* Hf2Ni2GaBi [I-42d, no. 122], hydrogen interstitial, in the growth regime where the defect forms most readily: ML-r2SCAN+rVV10 with HSE06 band edges (remark: further charges may be stable) formation energy ΔE_f with the Fermi level at the center of the bandgap 1.0 eV
* ZnTiO3 [R3c, no. 161], aluminum-on-zinc substitution: an ML model of the study of a defect (r2SCAN, against HSE06's band edges) (remark: further charges may be stable) defect formation energy (DFE) with E_F at the center of the band gap, under defect-favoring growth conditions -0.7 eV
* LuSbBr3 [P-3, no. 147], hydrogen interstitial: an ML model of the study of a defect (r2SCAN+rVV10, against HSE06's band edges) (remark: further charges may be stable) defect formation energy (DFE) with E_F at the center of the band gap, under defect-favoring growth conditions 1.0 eV
* Cd4ZnTe5 [R3m, no. 160], bismuth-on-tellurium substitution: an ML model of the study of a defect (r2SCAN+rVV10, against HSE06's band edges, with one trapped carrier's self-interaction removed) (remark: further charges may be stable) defect formation energy (DFE) with E_F at the center of the band gap, under defect-favoring growth conditions 1.0 eV
* CaCd4S5 [R3m, no. 160], sodium interstitial, in the growth regime where the defect forms most readily: ML-r2SCAN+rVV10 with HSE06 band edges (remark: further charges may be stable) formation energy ΔE_f with the Fermi level at the center of the bandgap -0.2 eV
* Cu2CdGeSe2S2 [C2], Nb on Ge's site, in the growth that favours it most: ML-r2SCAN with HSE06 band edges (remark: further charges may be stable) formation energy ΔE_f with the Fermi level at the center of the bandgap 1.4 eV
* La2Si2O7 [P-1, no. 2], bromine-on-oxygen substitution, in the growth regime where the defect forms most readily: ML-r2SCAN with HSE06 band edges (remark: further charges may be stable) formation energy ΔE_f with the Fermi level at the center of the bandgap 1.8 eV
* Li4TaNb3O12 [R3, no. 146], titanium-on-niobium substitution: an ML model of the study of a defect (r2SCAN, against HSE06's band edges) (remark: further charges may be stable) defect formation energy (DFE) with E_F at the center of the band gap, under defect-favoring growth conditions -0.1 eV